Estimates for ideal, clean interfaces

cubic germanium (110) covered by spinel zinc chromite (100); ML-predicted r²SCAN+rVV10; work of separation 1.89 J/m²
Pm-3n Mo3Ga(110) on C2/m NbSb2(001); ML-predicted r²SCAN+rVV10; work of separation 3.94 J/m²
titanium aluminide (101) deposited on molybdenum mononitride (10−11); ML-predicted r²SCAN+rVV10 (remark: this method has passed no lab check, and failed one on pairs that react); work of separation 3.92 J/m²
hexagonal hafnium (10-11) covered by cubic Co2MnSi (110); ML-predicted r²SCAN+rVV10; work of separation 4.27 J/m²